Approximate values: calculated results with some random noise added.

Checked the approximate DFT-HSE06 E_bind for neutral defects (energy released on pairing) for the C_O-S_O complex in quartz (silicon dioxide) (P3₂21) and got about 1.00 eV.
The entry for the junction between ZnO and MgZnO (Mg fraction 0.3125), strained to Mg₀.₁₈₇₅Zn₀.₈₁₂₅O (0001) records the approximate HSE06 + spin-orbit coupling CBO (Mg₀.₃₁₂₅Zn₀.₆₈₇₅O − ZnO) as about 0.3 eV.
What does approximate DFT-HSE06 give for the relative energy of the interface interstitial (main interface site as zero) of Cl as an interstitial at the interface of Ge on Si0.25Ge0.75(001) (1.59×10¹⁴ per cm²) (remark: another sort of site lies lower; the alloy is an ordered stand-in)? 0.01 eV.
Estimated metastable (1+/0) donor level below the conduction band for the Zr_Si-Hᵢ complex in low quartz (silicon dioxide) (approximate DFT-HSE06): 2.36 eV.
The approximate DFT-r2SCAN prediction for the segregation energy from bulk Si of selenium substituted for germanium or silicon at the interface of Si₀.₅Ge₀.₅ grown on Si(110) (1.19×10¹⁴ per cm²) (remark: the alloy is an ordered stand-in) is 0.0 eV.
Note on Pnma Mg2SiO4(010) on F-43m BAs(110): CBO (Mg₂SiO₄ − BAs) with approximate r²SCAN+rVV10 with HSE06 band edges is 0.43 eV.
Q: What is the approximate DFT-HSE06 energy for Si-site substitution in the second Si₀.₇₅Ge₀.₂₅ atomic layer with respect to the main interfacial site for beryllium substituted for germanium or silicon at the interface of Si₀.₇₅Ge₀.₂₅ grown on Si(001) (1.69×10¹⁴ per cm²) (remark: the alloy is an ordered stand-in)? A: about -0.02 eV.
Within approximate r²SCAN+rVV10 with HSE06 band edges, the CBO (GeS − AlTaO₄) for Pnma GeS(100) on Pbcn AlTaO4(001) comes to 0.04 eV.
Applied to the Zn_Al-v_Al complex in α-aluminum oxide (R3̄c) (remark: Zn_Al–v_Al(-4) may not be converged; Zn_Al–v_Al can rearrange into a lower defect; v_Al can rearrange into a lower defect), approximate DFT-HSE06 gives the E_bind for Zn_Al (q = -1) + v_Al (q = -3) -> (Zn_Al-v_Al) (q = -4) (energy released on pairing) as about -1.23 eV.
The per-defect segregation energy obtained with approximate LDA (VASP, on a learned potential's structure, mesh ang: 32) for the Ir Σ11(113) grain boundary with O at interstitial sites 1 and 2 is -2.42 eV.
The approximate PBE0 functional places the (5+/3+) transition level above the valence band for the C_O-Ca_Al complex in α-aluminum oxide (R3̄c) (remark: C_O–Ca_Al(+5) may not be converged; the host may rearrange around C_O–Ca_Al(+3)) at 3.19 eV.
The predicted E_bind for N_O (q = +3) + v_La (q = -2) -> (N_O-v_La) (q = +1) (energy released on pairing) for the N_O-v_La complex in rhombohedral perovskite LAO, using approximate DFT-r2SCAN, is 3.4 eV.
For reference, the approximate r²SCAN (VASP, relaxed, spin orbit: False) segregation energy relative to the bulk for In substituting for Si in plane 3 (site 2, 4 Si neighbors) at the a-Ti₀.₅₀Si₀.₅₀/Si interface, sample 9 is about -1.40 eV.
Using approximate DFT-r2SCAN, we find that the CBO (Ge − Si) for the Ge-on-Si(001) heterointerface is about 0.29 eV.
The approximate DFT-r2SCAN number for the migration barrier ΔEm in all three dimensions (upper limit) of interstitial hydrogen diffusion in rhombohedral lithium tantalate (R3c, charge state +1) is 0.63 eV.
If you need the Schottky barrier height for holes for Fm-3m Rh(100) on F-43m ZnTe(100) (remark: this method failed a lab check: a barrier's change between two metals on one substrate), approximate r²SCAN+rVV10 with HSE06 band edges gives 0.12 eV.
Our approximate r²SCAN+rVV10 with HSE06 band edges estimate of the VBO (Ba₃P₄ − MgCl₂) for Ba₃P₄(010) (Fdd2) deposited on MgCl₂(0001) (P3̄m1) is about 6.4 eV.
